Typical value at room temperature, ML-estimated Debye temperature of AsAuSr: 221 K
Ba4K6S5Sn5Te12    ML-estimated Debye temperature    150 K